Machine-learning estimates, not calculations

Within ML-estimated r²SCAN+rVV10, Pm-3n Mo3Ge(111) on R-3m NaInSe2(01-12) (remark: this method failed a lab check: work of separation) is found to have a work of separation (WoS) of 2.07 J m⁻².
Within ML-estimated r²SCAN+rVV10, Co(0001) on V2C(110) (ζ-Fe2N structure) (remark: this method has passed no lab check, and failed one on pairs that react) is found to have an interfacial cleavage energy of 4.15 J m⁻².
Within ML-estimated r²SCAN+rVV10, P-3m1 SiTe2(01-11) on Pmn21 Cu2ZnSiS4(110) (remark: this method failed a lab check: work of separation) is found to have a work of separation (WoS) of 0.27 J m⁻².
Within ML-estimated r²SCAN+rVV10, BaMoO₃(100) with a Co₂MnSi(110) overlayer is found to have a work of separation (WoS) of 2.11 J m⁻².